Rough figures, taken from calculations and perturbed at random.

System: the (Lu(Hf) + Sr(Hf)) complex in monoclinic hafnium oxide (remark: the host may rearrange around Lu_Hf–Sr_Hf(0); the host may rearrange around Lu_Hf–Sr_Hf(-1)); functional: approximate DFT-r2SCAN; charge-state transition level (-1/0) referenced to the VBM: about 0.7 eV.
Using approximate DFT-HSE06, we find that the charge-state transition level (-1/+2) referenced to the VBM for the (Al(Si) + N(O)) complex in zircon (ZrSiO4) (remark: the host may rearrange around Al_Si–N_O(+2)) is about 2.3 eV.
System: the (Si(Al) + Vac(N)) complex in aluminum nitride; functional: approximate DFT-HSE06; charge-state transition level (0/+1) referenced to the VBM: 4.00 eV.
For a system consisting of the (F(O) + Vac(Zr)) complex in monoclinic ordered Hf0.5Zr0.5O2 (Pc, No. 7, an ordered alloy) (remark: the host may rearrange around F_O–v_Zr(0); F_O–v_Zr can rearrange into a lower defect), the approximate PBE0 charge-state transition level (-1/0) referenced to the VBM is 1.91 eV.
The short answer is that the approximate DFT-r2SCAN charge-state transition level (0/+1) referenced to the VBM for the (S(O) + Vac(O)) complex in baddeleyite-type hafnium oxide (remark: a level of S_O–v_O may be missing) is 3.81 eV.
[approximate DFT-HSE06] The charge-state transition level (-1/0) referenced to the VBM for the (Hf(La) + Y(La)) complex in hexagonal lanthanum oxide (P-3m1, No. 164) is 4.47 eV.
The table lists the approximate PBE0 charge-state transition level (-1/0) referenced to the VBM for the (C(O) + Y(Al)) complex in α-alumina (R-3c, No. 167) as 4.24 eV.
In the approximate PBE0 description of the (Al(Si) + O(i)) complex in beta-silicon nitride (P6_3/m, No. 176), the charge-state transition level (0/+1) referenced to the VBM is about 0.8 eV.
Note that the approximate DFT-r2SCAN charge-state transition level (+4/+6) referenced to the VBM for the (Be(Ga) + N(O)) complex in monoclinic gallium oxide (remark: Be_Ga–N_O(+6) has rearranged away from the named sites; the host may rearrange around Be_Ga–N_O(+6); Be_Ga–N_O(+6) may not be converged; Be_Ga–N_O(+4) has rearranged away from the named sites; Be_Ga–N_O(+4) may not be converged; the host may rearrange around Be_Ga–N_O(+4)) is -0.14 eV.
Property: charge-state transition level (-2/0) referenced to the VBM; system: the (La(Zr) + La(Zr)) complex in monoclinic ordered Hf0.5Zr0.5O2 (Pc, No. 7, an ordered alloy) (remark: La_Zr–La_Zr(0) has rearranged away from the named sites; the host may rearrange around La_Zr–La_Zr(0)); approximate PBE0 value: about 1.87 eV.
